ML-r²SCAN+rVV10 predicts that Ba2MgSe3 (P-3m1) has a bulk modulus of 45.4 GPa.
ML-HSE06 predicts that the (10-10) face of Ni2ZnO3 (P-3m1) (from the bulk band edges) has an ionization energy of 7.34 eV.
ML-r²SCAN+rVV10 gives Er2Sc3Sb4S12Br3 (P-1) (remark: 4f levels left out) a predicted band gap of 1.84 eV.
ML-r²SCAN+rVV10 predicts that Mo(110) on TaSi2(11−21) (C40 structure) (remark: this method failed a lab check) has a work of separation of 4.59 J/m².
ML-r²SCAN+rVV10 gives the (0001) face of HgIn2Se2 (P-6m2) (from the bulk band edges) an ionization energy of 5.45 eV.
ML-r²SCAN gives Mg3AgAu5 (P63/mcm) a plasma frequency of 6.47 eV.
ML-r²SCAN predicts that Si as a dilute alloying solute in Rh (elemental rhodium) (P63/mmc) has a heat of solution from its element of -1.60 eV.
ML-PBEsol predicts that the (112) face of Sr4SnBi2 (I-42d) has a surface energy of 0.58 J/m².